Machine-learning estimates, not calculations

Task: estimate the estimated HSE06 result for a defect pair of a substitutional C impurity at the Zn site and Fe at an interstitial site (C(Zn)–Fe(i)) in sphalerite ZnSe (remark: shallow levels aren't counted).
Answer: trap level Et − Ev (2+/3+) 0.46 eV

Q: What does ML-HSE06 give for a defect pair of Cr at an interstitial site and F at an interstitial site (Cr(i)–F(i)) in zinc-blende GaP (remark: shallow levels aren't counted)?
A: The trap level Et − Ev (0/1+) is 0.57 eV.

Task: estimate the surrogate HSE06 result for a defect pair of a substitutional Mn impurity at the Zr site and a substitutional Ti impurity at the Zr site (Mn(Zr)–Ti(Zr)) in monoclinic ZrO2 (remark: shallow levels aren't counted).
Answer: trap level Et − Ev (2-/1-) 2.84 eV

Q: What does ML-HSE06 give for Cl on C's site next to interstitial Si in 4H-SiC (space group P63mc) (remark: shallow levels aren't counted)?
A: The trap level Et − Ev (1-/0) is 3.01 eV.